# Machine-learning estimates for materials that may not exist (not calculations)

Calculations on Sc2SnO5 (Cc, no. 9) with ML-r2SCAN+rVV10 yield a heat of formation of -3.16 eV per atom.

With ML-r²SCAN, we obtain for Pd2Ga on ZnTe(001) a specific interface energy γi of 0.91 J m⁻².

With ML-r2SCAN+rVV10, we obtain for rhombohedral CaPtF6(11-20)/monoclinic BiVO4(110), coincidence cell 3 (remark: this method failed a lab check) an interface separation energy of 0.52 J m⁻².

With ML-HSE, we obtain for the (102) face of HgSrS2 (I-42d, no. 122) (from the bulk band edges) a valence band maximum below the vacuum level of 5.56 eV.

Calculations on Au dissolved in Ti at 600 K with ML-r²SCAN yield a segregation free energy at grain boundaries (ΔF_seg) of -0.34 eV.

Calculations on amorphous Nb9Se62Te29 with ML-r2SCAN with HSE06's shift (remark: a learned potential made the glass; this method failed a lab check) yield a predicted band gap energy by the Tauc method of 0.90 eV.

With ML-r²SCAN, we obtain for NiCuIn2 (Imm2, no. 44) a compression modulus of 107 GPa.

With ML-HSE, we obtain for CsBC7 (P6_3/mmc, no. 194) a predicted band gap of 0.09 eV.